These calculated values have been blurred a little, so none is exact

Task: estimate the approximate HSE06 result for the Si_Hf substitutional defect adjacent to Si substituting for Hf in hafnon (HfSiO4).
Answer: binding energy (positive if they attract) (Si_Hf(-1) + Si_Hf(-1) → Si_Hf–Si_Hf(-2)) 3.34 eV